Estimates, from a fitted model

Columns: ML-estimated ΔH_f [eV/at.]; ML-estimated average atomic volume [Å³/atom]; ML-estimated Debye temperature [K]
Ga5Bi3 | -0.05, 24.9, 160
O7Pd2Tb2 (Fd-3m, cubic) | -2.1, 11.83, 461
Tl3FeF6 | -2.1, 18.11, 168
EuBrF (europium(II) fluoride bromide) | -3.3, 21.6, 221
Mg3Se2 (P-3m1, trigonal) | -1.1, 22.2, 320
Ag2S5 (P4/mbm, tetragonal) | -0.04, 21.2, 197
Eu2Hf2O7 (europium hafnate) | -3.7, 13.28, 437
NaGaK2CO5 | -2.1, 14.00, 374
Nb1.03Se1.88Te0.12 | -0.9, 21.9, 220
Cd2Si | 0.02, 21.9, 273
TiCu2 (P63/mmc, hexagonal) | -0.12, 13.35, 371
KCdClO | -1.7, 20.3, 258
Sm2STe2 | -1.9, 29.5, 214
ordered Sr0.75Ca0.25F2 | -4.2, 15.43, 399
Cu2FeMnO4 | -1.4, 11.48, 388
NbFe3Co7O16 | -1.7, 9.88, 516
Co7Si | -0.16, 11.07, 474
CsDyO2 | -3.0, 18.56, 299
ZrMn3 | -0.20, 14.71, 376
I3Zr5 | -0.78, 26.8, 208
Sr4V2Cr3O18 | -2.5, 13.94, 371
CaLa2O4 | -3.6, 15.76, 393
HfFe11W | -0.05, 12.80, 387
Tl6In4Se15 | -0.39, 28.2, 144